Rough figures, taken from calculations and perturbed at random

Compound; Space group; System; Method; Remark; Result
monoclinic HfO2; -; Ba_Hf substitutional defect with one W atom in place of a host Hf atom as its nearest neighbour; approximate HSE06; some electrons of Ba_Hf–W_Hf(-3) may be the host's own; binding energy (positive if they attract) (Ba_Hf(-2) + W_Hf(-1) → Ba_Hf–W_Hf(-3)) -0.16 eV
theta-Al2O3; C2/m; N_O-V_Al pair; approximate HSE06; "N_O–v_Al(+2) can rearrange into a lower defect; N_O–v_Al can rearrange into a lower defect; the host may rearrange around v_Al(+1)"; binding energy (positive if they attract) (N_O(+1) + v_Al(+1) → N_O–v_Al(+2)) 5.67 eV
rock-salt MgO; -; interstitial H beside N substituting for O; approximate HSE06; -; binding energy (positive if they attract) (N_O(-1) + H_i(-1) → N_O–H_i(-2)) -0.19 eV
diamond; -; P substituting for C in the first coordination shell of a single N atom replacing C; approximate HSE06; -; location of ε(+2/+1) above the valence band edge 1.74 eV